Learned estimates of DFT results for real and hypothetical materials.

With ML-r²SCAN with HSE06 band edges, we obtain for a N-for-O substitution (N_O) in BiSnNbO₆ in P3̄1c (at the allowed chemical potentials that minimize its formation energy) (remark: further charges may be stable) a formation energy with Fermi level at valence band top (charge 0) of 3.39 eV.

Calculations on ordered Cs₀.₅Rb₀.₅EuBi in P4mm with ML-r²SCAN+rVV10 yield an elastic constant (C13) of 10 GPa.

Calculations on Fr4HfBi2 in I4/mcm with ML-DFT (r2SCAN) yield a cohesive energy of 2.40 eV/atom.

Calculations on the (12-32) surface of Ca4PtO6 in R-3c with ML-DFT (r2SCAN) yield a tensile surface stress averaged over directions of 0.60 N/m.

With ML-r²SCAN+U+rVV10, we obtain for Ca₂NiO₃I in P4/nmm a colour CIELAB (L*) of 39.2.

Calculations on DyPdGa in P6̄2m with ML-DFT (r2SCAN) (remark: 4f moments left out) yield a net moment of 0.000 μB/atom.

Calculations on AgNa₂TaSe₄ in P4̄2m with ML-r²SCAN and r²SCAN+rVV10 yield a highest polar longitudinal frequency of 284 cm-1.

Calculations on Cs₂IF₇ in C2/c with ML-r²SCAN with spin–orbit coupling yield a conduction spin splitting of 0.0 meV.

Calculations on InGa₃Fe₂Sn₃ in P1 with ML-DFT (r2SCAN) yield a log moment slope with log volume of 1.60.

Calculations on ZrNbMn4 in C2/m with ML-DFT (r2SCAN) yield a net moment of 0.001 μB/atom.

Calculations on Mo₄Cr in Cmmm with ML-DFT (r2SCAN) yield a mean sound speed of 3.94 km/s.

Calculations on Ba₂AuP in R3̄m with ML-r²SCAN+rVV10 yield a cohesive energy of 3.96 eV/atom.